Formula; Space group; Case; Functional; Remark; Result
NaSrCd2GeSb; P-3m1; -; ML-r2SCAN+rVV10; -; shear modulus 26.3 GPa
Sc3Ti3Co4Ir2; C2/m; -; ML-r2SCAN; -; plasma frequency 2.76 eV
Ag2Al2Te3S; C2; nitrogen dopant on a sulfur site (N_S), at the allowed chemical potentials that minimize its formation energy; ML-r2SCAN+rVV10 with HSE06 band edges; further charges may be stable; formation energy with Fermi level in mid gap 1.95 eV
ScZn12/ZnS(110) interface; -; -; ML-r2SCAN with HSE06 band edges; this method failed a lab check; electron barrier 1.19 eV
antifluorite Mg2Si(111)/tetragonal AgIn5Se8(001) interface; -; -; ML-r2SCAN+rVV10; this method failed a lab check; work of separation 0.77 J/m²
Cd(0001)/Al2SiO5(101); -; -; ML-r2SCAN+rVV10; this method failed a lab check; work of separation 0.44 J/m²
FeGa2Sn(110) slab; I-4; -; ML-PBEsol; -; surface energy 0.95 J/m2
NaCl-type neodymium monotelluride; -; -; ML-r2SCAN+rVV10; 4f levels left out; estimated band gap 0.00 eV
Cu2Ge(10-10) slab; P-62m; -; an ML model of the study of adsorption in HSE06 (starting from r2SCAN's structures); -; adsorption energy of H by HSE06 -0.10 eV
Cd4TeSe3; R3m; interstitial hydrogen (H_i), at the allowed chemical potentials that minimize its formation energy; ML-r2SCAN+rVV10 with HSE06 band edges; further charges may be stable; formation energy with Fermi level in mid gap 1.61 eV
a-SiO2/(Al,Bi)Ox/a-HfO2 (Al:Bi = 75:25 in the interlayer); -; -; ML-r2SCAN; "a learned potential made the glass; this method failed a lab check; the HfO2 is largely crystalline"; threshold shift -0.133 V
Y7Hf6C3N8; Pm-3m; -; ML-r2SCAN; -; plasma frequency 4.27 eV
HoCo2Si2; I4/mmm; -; ML-r2SCAN; -; plasma energy in r2SCAN 4.04 eV
MnPd4Ag; Pmmm; (010) surface; an ML model of the study of adsorption in HSE06+D4 (starting from r2SCAN's structures); -; adsorption energy of S by HSE06+D4 -1.75 eV
MgPdCu(0001) slab; P3; -; ML-r2SCAN; -; surface energy 1.29 J/m2
Rb2SiP2; Ibam; -; ML-r2SCAN; -; mean lattice thermal conductivity with one isotope of each element at 300 K by the Boltzmann equation in r2SCAN 1.97 W/(m K)
FeB4/CdTe(001) interface; -; -; ML-r2SCAN with HSE06 band edges; this method failed a lab check; electron barrier 0.36 eV
Mn2InN(10-10) slab; P63/mmc; -; ML-r2SCAN; -; work function 4.08 eV
fcc Pb(110)/orthorhombic PtSi(011) interface; -; -; ML-r2SCAN+rVV10; this method failed a lab check; work of separation 1.48 J/m²
Ru4Sn; I4/m; (121) surface; ML-r2SCAN; -; adsorption energy of O by r2SCAN -0.23 eV
non-crystalline Si0.51Sr0.39Mg0.1O0.819N0.461; -; -; an ML model of a learned potential; -; density 3.57 g/cm³
amorphous Hf83Mg10Al7 oxide; -; -; ML-r2SCAN with HSE06's shift; "a learned potential made the glass; this method failed a lab check"; estimated Tauc gap 5.55 eV
Fm-3m NaCl(110) on Fm-3m SrSe(100); -; -; ML-r2SCAN+rVV10 with HSE06 band edges; -; valence offset (film less substrate) -2.91 eV
scandium monotelluride; Fm-3m; tellurium interstitial migration, path: the easiest; ML-r2SCAN on a learned potential's paths; -; migration barrier 0.10 eV